Q: What does ML-r2SCAN give for 4H-SiC (0001) contacted by ZrMo<sub>2</sub>?
A: The specific interfacial energy is 0.44 J m-2.

Task: estimate the ML-RPBE result for the Nb<sub>2</sub>O<sub>5</sub>(1 0 0) surface (C2/c, monoclinic).
Answer: energy of hydrogen adsorption with the revised Perdew–Burke–Ernzerhof (RPBE) functional 0.28 eV

Q: What does ML-r²SCAN+rVV10 give for non-crystalline Ge–As–Te–Se (14 at.% Ge, 6 at.% As, 20 at.% Te and 60 at.% Se) (remark: a learned potential made the glass)?
A: The gravimetric density is 4.58 g/cm^3.

Task: estimate the ML-r2SCAN result for Sr<sub>2</sub>HfTaO<sub>6</sub> (Fm-3m, cubic).
Answer: formation energy from the elements -3.35 eV atom⁻¹

Task: estimate the ML-HSE06 result for La<sub>2</sub>MnB<sub>4</sub>Rh (I-4, tetragonal).
Answer: estimated band-gap energy 0.00 eV

Q: What does ML-r2SCAN give for a Tc<sub>3</sub>Ni electrode on amorphous Al<sub>2</sub>O<sub>3</sub>, with 7 interfacial O atoms per nm² (remark: a learned potential made the glass; this method failed a lab check)?
A: The Φ<sub>m</sub>,eff is 5.53 eV.

Q: What does ML-r²SCAN+rVV10 give for LiHgAl<sub>3</sub>Bi<sub>4</sub> (P-43m, cubic)?
A: The estimated band-gap energy is 0.00 eV.

Task: estimate the ML-r²SCAN with HSE06's shift result for amorphous Al63Ti25Zr12 oxide (remark: a learned potential made the glass; this method failed a lab check).
Answer: estimated E<sub>Tauc</sub> 4.37 eV

Q: What does ML-r²SCAN+rVV10 give for CsRb<sub>2</sub>CdCl<sub>5</sub> (I4/mcm, tetragonal)?
A: The average electron effective mass is 0.54 m_e.

Q: What does ML-r²SCAN+rVV10 give for the Cu (100)/ML MoSi<sub>2</sub>N<sub>4</sub> contact?
A: The unrelaxed work of separation W<sub>sep</sub> is 0.50 J m-2.

Q: What does ML-r²SCAN+rVV10 give for a film of cubic CdTe (110) on cubic AlSb (111)B (remark: this method failed a lab check)?
A: The ideal work of separation (W<sub>sep</sub>) is 0.78 J m-2.

Q: What does ML-r²SCAN+rVV10 give for ordered AlSeBr<sub>0.5</sub>Cl<sub>0.5</sub> (Cm, monoclinic)?
A: The average electron effective mass is 0.42 m_e.

Task: estimate the ML-r2SCAN result for the RhPd<sub>4</sub>Pt<sub>3</sub>(0 0 1) surface (Pmm2, orthorhombic).
Answer: OH adsorption energy (r2SCAN) 0.26 eV

Q: What does ML-r2SCAN give for a-Mo–Lu–Ni (41 at.% Mo, 34 at.% Lu and 25 at.% Ni) (remark: a learned potential made the glass)?
A: The ΔE<sub>f</sub> is 0.02 eV atom⁻¹.

Task: estimate the ML-r²SCAN+rVV10 result for La6AsTe5 (C2/m).
Answer: K<sub>0</sub> 61 GPa

Q: What does ML-r²SCAN+rVV10 give for CsIn<sub>4</sub>Bi<sub>3</sub> (P-3m1, trigonal)?
A: The formation energy from the elements is -0.17 eV atom⁻¹.

Q: What does ML-r2SCAN give for Th<sub>2</sub>Mg<sub>14</sub>Ta<sub>21</sub>V<sub>3</sub>Ni<sub>32</sub> (I-4m2, tetragonal)?
A: The modulus of elasticity in shear is 66 GPa.

Task: estimate the ML-r2SCAN result for MoFe<sub>3</sub> (P3m1, trigonal).
Answer: plasma frequency ω<sub>p</sub> 3.70 eV

Q: What does ML-r²SCAN+rVV10 give for a film of cubic TiW (100) [bcc (100)] on cubic Ti<sub>3</sub>AlN (110) (remark: this method failed a lab check)?
A: The ideal work of separation (W<sub>sep</sub>) is 4.72 J m-2.

Task: estimate the ML-r2SCAN result for Pd<sub>3</sub>Pt<sub>4</sub>Bi (I4/mmm, tetragonal).
Answer: modulus of elasticity in shear 38.8 GPa

Q: What does ML-r²SCAN+rVV10 give for P4/mmm TiAlN2(001) [rock salt (100)] on Fm-3m SrS(100) (remark: this method failed a lab check)?
A: The ideal work of separation (W<sub>sep</sub>) is 0.63 J m-2.

Q: What does ML-r²SCAN+rVV10 give for TiCr<sub>2</sub>Sn<sub>3</sub>Se<sub>12</sub> (I4/mmm, tetragonal) (remark: without LO-TO splitting)?
A: The ω<sub>max</sub>(Γ) is 276 cm⁻¹.

Task: estimate the ML-r2SCAN result for the Ba<sub>12</sub>La<sub>4</sub>Bi<sub>2</sub>N<sub>12</sub>O<sub>3</sub>(3 1 1) surface (Cmce, orthorhombic) (from the bulk band edges).
Answer: ionization potential (IP) 1.98 eV

Task: estimate the ML-r²SCAN with HSE06 band edges result for P on Se's site in CuAlSeS (I212121) (in the growth that favours it most) (remark: further charges may be stable).
Answer: ΔH<sub>f</sub> (E<sub>F</sub> = E<sub>VBM</sub> + E<sub>g</sub>/2) 0.53 eV